Machine-learning estimates, not calculations

Formula & Symmetry & System & Theory & Remark & Result \\
\hline
bulk 2H-WSe2 & - & complex of a carbon atom occupying a selenium site and a cadmium atom occupying a tungsten site & ML-HSE06 & - & binding energy associated with C_Se(-1) + Cd_W(-2) → C_Se–Cd_W(-3) -0.45 eV \\
MgO & Fm-3m & single Cu interstitial and the N-on-O substitution side by side & estimated HSE06 & shallow levels aren't counted & transition level below conduction band (+2/+1) 5.39 eV \\
SiC & - & In on C moving with a neighbouring V_C [-2], 4H & surrogate r2SCAN & - & migration energy 4.85 eV \\
zinc-blende AlAs & - & C_i defect immediately neighbouring I at a site normally held by As & ML-HSE06 & shallow levels aren't counted & location of ε(+2/+1) above the valence band edge 0.62 eV \\
sinoite (Si2N2O) & - & complex of titanium substituting for silicon and a Be_i interstitial & estimated HSE06 & shallow levels aren't counted & location of ε(+2/+1) above the valence band edge 2.63 eV \\
monoclinic HfO2 & P21/c & B replacing a Hf atom paired with substitutional Lu on the Hf sublattice & ML-HSE06 & - & binding energy (positive if they attract) (Fermi level at the host's own trapped hole's level) 1 eV \\
wurtzite GaN & P63mc & In on Ga's site next to Lu on Ga's site & estimated HSE06 & - & pair binding energy (In_Ga(0) + Lu_Ga(0) → In_Ga–Lu_Ga(0)) -0.04 eV \\
ZnO & P63mc & interstitial Ar, q = 0, wurtzite & surrogate HSE06 & - & migration energy 0.78 eV \\
HfZrO4 & Pc & Ge on the Hf sublattice adjacent to substitutional Mg on the Hf site, an ordered alloy & ML-predicted HSE06 & - & charge-conserving binding energy for Ge_Hf(0) + Mg_Hf(0) → Ge_Hf–Mg_Hf(0) 0.94 eV \\
CuAu-I ordered InGaAs2 & P-4m2 & Mg on Ga's site next to Si on In's site, an ordered alloy & ML-HSE06 & - & binding energy of the complex formed via Mg_Ga(-1) + Si_In(+1) → Mg_Ga–Si_In(0) 0.37 eV \\
Y3Al5O12 & Ia-3d & migration of interstitial Ge, garnet, charge 0 & estimated r2SCAN & - & energy barrier for diffusion (excluding formation) 0.6 eV \\
zircon-type HfSiO4 & - & C on O's site next to Y on Hf's site & surrogate HSE06 & - & stabilization energy of the pair in C_O(+6) + Y_Hf(-1) → C_O–Y_Hf(+5) 2.09 eV \\